Output of a DFT surrogate for known or invented materials

## CoGa3 (100) (P4_2/mnm)/zirconia (100) (P4_2/nmc)
ML-r2SCAN+rVV10 results
remark: this method failed a lab check
work of separation: 1.4 J/m²

## β-Al0.75In0.25GaO3/β-Al0.25In0.5Ga1.25O3 heterojunction on β-Ga2O3(001)
an ML model of a dielectric-dependent hybrid + spin-orbit coupling results
remark: this method failed a lab check
hole barrier from the first layer into the second: -0.2 eV

## CaGe2Bi2 [R-3m]
ML-HSE results
predicted band gap: 0.0 eV

## melt-quenched amorphous Ge0.41Si0.14Se0.45
ML-r2SCAN+rVV10 results
remark: a learned potential made the glass
density: 4.4 g/cm³

## melt-quenched amorphous silicon aluminum oxynitride (Al/(Si+Al) = 0.11, N/(N+O) = 0.07)
ML-r2SCAN with HSE06's shift results
remark: a learned potential made the glass; this method failed a lab check
predicted Tauc gap: 6.7 eV

## YTh3C2Ge2 [R-3m]
ML-GGA-PBEsol results
shear modulus: 49 GPa

## amorphous Hf57Sn43 oxide
ML-r2SCAN+rVV10 results
remark: a learned potential made the glass
density: 8.2 g/cm³

## TlAsO2 [Pbcm, no. 57], Tl vacancy migration, ion charge: 2, path: the easiest
ML-HSE06 on a learned potential's paths results
migration barrier: 0.4 eV

## Pd3Ta/amorphous hafnium oxide gate stack
ML-r²SCAN results
remark: a learned potential made the glass; this method failed a lab check
effective work function: 4.3 eV

## NdSiAg4Ge2As5 [P42/mmc], (102) surface
ML-r²SCAN results
work function: 4.5 eV

## Ga on ZnO(000-1)
ML-r2SCAN with HSE06 band edges results
remark: this method failed a lab check
electron barrier: -0.3 eV

## Ga14Sb7Te3As9 [P-4m2]
ML-HSEsol results
remark: without LO-TO splitting
highest zone-center phonon: 271 cm-1

## Nb5N6 [P6_3/mcm, no. 193]
ML-r²SCAN results
resistivity at 300 K: 149 μΩ cm

## (201) La3Sc2Re5Si5O35 surface [P2_1/m, no. 11]
ML-r2SCAN+rVV10 results
ionization potential: 7.4 eV

## (011) C5H9NO2PbS surface [P2_1, no. 4], from the bulk band edges
ML-HSE results
ionization potential: 5.8 eV

## film of zinc fluoride (100) (P4_2/mnm) on Cu2CdSiS4 (110) (Pmn2_1)
ML-r2SCAN+rVV10 with HSE06 band edges results
valence offset (film less substrate): -4.1 eV